1. InTaYBO$_7$ in No. 6: ML-r2SCANh estimated energy band gap 4.63 eV
2. BPt$_2$Bi(10$\bar{1}$2) surface in No. 194: ML-RPBE RPBE adsorption energy of H -0.23 eV
3. ZnNi$_6$La$_{12}$ in No. 204: ML-DFT (r2SCAN) estimated energy band gap 0.00 eV
4. β-AlIn$_{0.5}$Ga$_{0.5}$O$_3$/β-Al$_{1.25}$In$_{0.5}$Ga$_{0.25}$O$_3$, (001) orientation, at the in-plane lattice constant of β-Ga$_2$O$_3$: an ML model of a dielectric-dependent hybrid+SOC (remark: this method failed a lab check) VBO (β-AlIn$_{0.5}$Ga$_{0.5}$O$_3$ − β-Al$_{1.25}$In$_{0.5}$Ga$_{0.25}$O$_3$) 0.13 eV
5. amorphous Tm0.9Mg0.1O1.45 on Ge: ML-r2SCAN with hybrid band edges (remark: a learned potential made the glass; this method failed a lab check; 4f levels left out) CBO (Tm$_{0.9}$Mg$_{0.1}$O$_{1.45}$ − Ge) 2.66 eV
6. TiAl(101) on SiO2(100) (rutile structure): ML-r2SCAN+rVV10 with HSE06 band edges Φ$_{Bn}$ 2.68 eV
7. Cs5NbO4F2 in Amm2: ML-r2SCAN+rVV10 electron effective mass m* 0.57 m₀
8. K$_2$Cs$_2$OF$_2$ in No. 139: ML-r2SCAN+rVV10 hole mass 1.81 m₀
9. Sn$_2$Al$_3$Zr$_3$ in No. 63: ML-DFT (r2SCAN) enthalpy of formation -0.46 eV/atom
10. NbSi$_2$In in No. 123: ML-DFT (PBEsol) resistivity ρ at 300 K 19.4 μΩ-cm
11. tetragonal BaSiSn2Pd4 in P4/mmm, tetragonal: ML-DFT (r2SCAN) bulk elastic modulus 86 GPa
12. Tl2In4Co2NiSb3 in Pmm2: ML-DFT (r2SCAN) plasma frequency ω$_p$ 2.81 eV